Estimates, from a fitted model

Columns: ML-estimated lattice constant a [nm]; ML-estimated volume per atom [Å³]; ML-estimated thermal conductivity [W/(m K)]; ML-estimated compression modulus [gigapascals]
YbLu2ClO4 (P4/mmm, No. 123): 0.4088 15.04 3.67 100
Nd2YbSn (I4/mmm): 0.4479 30.5 6.4 47
CaTa2.69Nb1.31O11 (P6_322, No. 182): 0.5995 12.90 2.41 160
Mg3Au0.85Ge0.15 (P-3c1, No. 165): 0.922 20.1 31.5 58
Ba2Sc3Si7 (P-62m, No. 189): 0.733 21.4 8.0 64
Ti3Pd6.72Ni0.28 (Im-3m, No. 229): 0.3984 14.86 18.7 180
Ta2InC (P6_3/mmc, No. 194): 0.3156 15.37 30.1 210
LaGe4Co4 (I4_1/acd, No. 142): 0.661 15.46 10.4 130
Cd3Rh (P6_3/mmc, No. 194): 0.4975 18.65 31.6 90
CaCu1.86Sb0.01P1.99 (I4/mmm, No. 139): 0.3940 15.96 19.9 90
TbCoF6 (R-3): 0.6052 14.33 1.88 19
PPb (Pm-3m, No. 221): 0.4996 23.7 25.2 63
MgSrCdTi3O9 (R-3): 0.4976 11.31 2.09 160
Ag3Se2 (P-42_1m, No. 113): 0.893 21.6 0.413 57
BiCoTe (P4/nmm): 0.6049 22.3 2.58 71
InAs0.82P0.18 (F-43m): 0.5955 27.4 10.7 61
Pr0.45Nd0.55Al2 (Fd-3m): 0.825 21.5 14.5 76
ErMgAl3 (I4mm, No. 107): 0.4589 19.94 27.5 70
Ba0.99Zn0.01Se3 (P-421m): 0.756 28.1 1.01 35
CsCdPb (P4/nmm, No. 129): 0.6020 39.5 0.66 16
Ho2ZnC (P6_3/mmc, No. 194): 0.3741 20.2 8.8 80
Nd0.2Eu0.8Al3Pb2O8 (Pn-3m, No. 224): 0.928 15.41 2.40 74
Gd3Al10Fe29Ge4 (P4/nmm): 0.817 13.59 7.1 140
BaIrSi3 (I4mm): 0.4362 19.25 18.0 100